crystal  theory  specific interfacial energy [J/m^2]
YZn12–GaSb(100) interface  ML-r2SCAN meta-GGA  0.7
HfN on CdSe(0001)  ML-r2SCAN meta-GGA  0.5
ZrNi2Ga–In2AsP(110) interface  ML-r2SCAN meta-GGA  0.2
CuTe on Si(111), with segregated Sb  ML-r2SCAN meta-GGA  0.3
MoNi4 on H-terminated diamond(001)  ML-r2SCAN meta-GGA  2.6
VB–InGaP2(001) interface  ML-r2SCAN meta-GGA  1.6
Ni2Ge–GaN(000-1) interface  ML-r2SCAN meta-GGA  1.8
ZrB2–CdZnTe2(001) interface  ML-r2SCAN meta-GGA  1.6